Machine-learning estimates, not calculations

cerium(111)/magnesium titanate (10−14) (ilmenite structure) | ML-predicted r²SCAN+rVV10 (remark: this method failed a lab check: a work of adhesion's change between two substrates) | W_sep 1.74 J m-2
Fd-3m LiGa(100) on Immm V3B4(110) | ML-predicted r²SCAN+rVV10 | W_sep 2.75 J m-2
Cmcm HfSi2(001) on Aem2 Ta3S2(010) | ML-predicted r²SCAN+rVV10 | W_sep 0.79 J m-2
orthorhombic LaRh(010) with a tetragonal diiron boride (211) overlayer | ML-predicted r²SCAN+rVV10 | W_sep 2.46 J m-2
hexagonal lanthanum(0001) with a CsCl-type HoRh(110) overlayer | ML-predicted r²SCAN+rVV10 | W_sep 2.31 J m-2
AlB2-type ytterbium disilicide (11-20) with a cubic zirconium carbide (100) overlayer | ML-predicted r²SCAN+rVV10 | W_sep 1.69 J m-2
Fm-3m YB12(110) on P63/mmc Mg(0001) | ML-predicted r²SCAN+rVV10 | W_sep 2.33 J m-2
tetragonal tantalum arsenide (001) with an orthorhombic perovskite SrNbO3(101) overlayer | ML-predicted r²SCAN+rVV10 | W_sep 3.23 J m-2
vanadium(110)/silicon nitride (10−10) (α-silicon nitride structure) | ML-predicted r²SCAN+rVV10 (remark: this method failed its lab check) | W_sep 3.52 J m-2
rhombohedral CaGa2As2(11-20) with a cubic lanthanum monoselenide (100) overlayer | ML-predicted r²SCAN+rVV10 (remark: this method failed a lab check: work of separation) | W_sep 1.17 J m-2
aluminum(111)/cobalt monosilicide (001) (FeSi structure) | ML-predicted r²SCAN+rVV10 (remark: this method has passed no lab check, and failed one on pairs that react) | W_sep 2.74 J m-2
CuAu(101)/nickel disilicide (110) (fluorite structure) | ML-predicted r²SCAN+rVV10 (remark: this method has passed no lab check, and failed one on pairs that react) | W_sep 2.47 J m-2
cubic magnesium selenide (100) with a pyrite cobalt disulfide (100) overlayer | ML-predicted r²SCAN+rVV10 (remark: this method failed a lab check: work of separation) | W_sep 0.62 J m-2
tetragonal barium ditelluride (100) with an orthorhombic rubidium tetrachlorozincate (011) overlayer | ML-predicted r²SCAN+rVV10 | W_sep 0.43 J m-2
P6222 NbGe2(0001) on P63/mmc Ho(10-11) | ML-predicted r²SCAN+rVV10 | W_sep 3.07 J m-2
tetragonal tungsten disilicide (001) with a trigonal hafnium ditelluride (0001) overlayer | ML-predicted r²SCAN+rVV10 | W_sep 0.7 J m-2
Pm-3m RuAl(100) on Fm-3m Rh(111) | ML-predicted r²SCAN+rVV10 | W_sep 4.87 J m-2
cubic gallium arsenide (111)A with a H-phase Ti2AlN(0001) overlayer | ML-predicted r²SCAN+rVV10 (remark: this method failed a lab check: work of separation) | W_sep 3.17 J m-2
hexagonal scandium diboride (0001) with a hexagonal praseodymium(0001) overlayer | ML-predicted r²SCAN+rVV10 | W_sep 4.13 J m-2
tetragonal molybdenum dioxide (101) with an orthorhombic zirconium monosilicide (001) overlayer | ML-predicted r²SCAN+rVV10 | W_sep 3.01 J m-2
cubic gallium phosphide (100) with a cubic aluminum arsenide (110) overlayer | ML-predicted r²SCAN+rVV10 | W_sep 1.11 J m-2
cubic SiGe(110) with an antifluorite dirhodium phosphide (111) overlayer | ML-predicted r²SCAN+rVV10 (remark: this method failed a lab check: work of separation) | W_sep 2.53 J m-2
tetragonal Ta3B2(100) with a C11b TaNi2(001) overlayer | ML-predicted r²SCAN+rVV10 | W_sep 5.57 J m-2
Pnma TiB(210) on Pmn21 WTe2(001) | ML-predicted r²SCAN+rVV10 | W_sep 1.06 J m-2